# Surrogate-model predictions for possibly hypothetical materials

ML-r²SCAN with hybrid band edges gives amorphous Nb0.9Ti0.1O2.45 on InGaAs2 (remark: a learned potential made the glass; this method failed a lab check) an electron barrier of 1.41 eV. ML-r²SCAN with hybrid band edges predicts that a-HfO2/Ge (remark: a learned potential made the glass; this method failed a lab check) has an electron barrier of 2.70 eV. ML-r²SCAN with hybrid band edges gives a-Mg2Ta2O7/GaN (remark: a learned potential made the glass; this method failed a lab check) an electron barrier of 1.67 eV. ML-r²SCAN with hybrid band edges predicts that a-Ti0.9La0.1O1.19N0.51/4H-SiC (remark: a learned potential made the glass; this method failed a lab check) has an electron barrier of -0.85 eV. ML-r²SCAN with hybrid band edges predicts that a-Y0.7Si0.3ON0.43/GaN (remark: a learned potential made the glass; this method failed a lab check) has an electron barrier of 1.63 eV. ML-r²SCAN with hybrid band edges predicts that a-Zn0.8Si0.2O1.2/Si (remark: a learned potential made the glass; this method failed a lab check) has an electron barrier of -0.24 eV. ML-r²SCAN with hybrid band edges predicts that a-Al2Ti2Se7/1L-MoSe2 (remark: a learned potential made the glass; this method failed a lab check) has an electron barrier of 0.56 eV. ML-r²SCAN with hybrid band edges gives a-Ga0.8Cd0.2O1.4/SiGe3 (remark: a learned potential made the glass; this method failed a lab check) an electron barrier of -0.30 eV.